All values below are estimates from a machine-learned model of what the named method would give, not calculations or measurements. Some random noise has been added.

For the Ta(110)/TiN(110) (rock salt structure) interface with 3/4 ML of N (remark: this method has passed no lab check, and failed one on pairs that react), we find the ML-r2SCAN+rVV10 relaxed separation energy per unit area to be 2.39 J/m².
ML-r2SCAN+rVV10 predicts the relaxed interfacial work of separation for a layer of CuZn(110) on a substrate of molybdenum disilicide-type WSi2(001) with an amount of Cr equivalent to 2/3 ML sandwiched between them (remark: this method has passed no lab check, and failed one on pairs that react) to be 4.1 J/m².
The ML-r2SCAN number for the segregation energy per atom (most stable interface position minus a position inside the semiconductor) of Al on the Si sublattice placed at the Ti2Pd-on-SiGe(001) interface (remark: an idealized interface) is -0.9 eV.
Within the ML-r2SCAN approximation, the interface segregation energy for interstitial Mn placed at the NbB-on-Si(111) interface (remark: an idealized interface) takes the value -1.4 eV.
Here the binding energy (drop in energy from two distant neutral defects to one neutral pair) for the Zr monovacancy directly beside the Cu_i defect in HfZrO4 is given by ML-HSE06 as 7.6 eV.
Based on ML-HSE06, the defect-pair binding energy (all species neutral, positive for attraction) for the Co interstitial and a single Li interstitial in adjacent positions in the silicon lattice is estimated at 1.2 eV.
The table lists the ML-HSE06 binding energy (energy released when two neutral defects form a neutral pair) for a defect pair in Ge with Li substituting for Ge next to the W_Ge substitutional defect as 1.5 eV.
The bulk-to-interface transfer energy (dopant energy at the best interface site minus that in the semiconductor) for a single O interstitial placed at the Y2Au (relaxed from COD 2018284)-on-Si(110) interface (remark: an idealized interface), according to ML-r2SCAN, is -1.6 eV.
According to ML-r2SCAN, the relaxed interfacial work of separation for Ni(111) bonded to Ta-ended TaN(0001) (ε-TaN structure) with Zr impurities at 4.3e14 cm⁻² in between (remark: not checked against measurements) equals 5.5 J/m².
[ML-r2SCAN] The dopant segregation energy (positive if the dopant prefers the semiconductor interior to every interface site) for a single Cr interstitial in the interfacial region of amorphous Ba0.8La0.2O1.1/Si(001) (remark: an idealized interface; a learned potential made the glass) is about -0.81 eV.
If you need the segregation energy per dopant atom for the Sn (white tin)/Si(001) heterointerface hosting a single Se atom replacing Si (remark: an idealized interface), ML-r2SCAN gives about -2.6 eV.
Estimated pairwise binding energy for SiGe containing As at a site normally held by Ge and F on the Ge sublattice as nearest neighbours (remark: all defects neutral) (ML-HSE06): 0.9 eV.
The bulk-to-interface transfer energy (dopant energy at the best interface site minus that in the semiconductor) that ML-r2SCAN assigns to the Ta interstitial at the interface of SiGe(001) with an overlayer of YSe (remark: an idealized interface) is -1.7 eV.
For Y on a host lattice site next to Re on the Si sublattice in silicon, the defect binding energy (pair and separate parts all uncharged, positive means bound) expected from ML-HSE06 is 2.4 eV.
When the F interstitial and interstitial Fe on neighbouring sites in SiGe is treated with ML-HSE06, the neutral-state binding energy is about 0.9 eV.
For ZnSe containing the Br_Se substitutional defect and the Se monovacancy as nearest neighbours, the neutral complex binding energy at the ML-HSE06 level of theory is 0.8 eV.
Going by ML-HSE06, the neutral-pair binding energy (positive when the pair is more stable than its separate neutral parts) for interstitial Al with a single Bi atom replacing S as its nearest neighbour in bulk 2H-WS2 should be 1.2 eV.
Using ML-r2SCAN, we find that the interfacial work of separation (both surfaces relaxed, impurity retained by the one that binds it more strongly) for the interface between Cr(110) and Sn-ended Zr2SnC(0001) (211 MAX structure) containing 7.1e14 F atoms per square centimetre (remark: not checked against measurements) is 0.7 J/m².
